LaCaPd8B2 [P6/mmm] / ML-DFT-r2SCAN / predicted band gap E_g 0.0 eV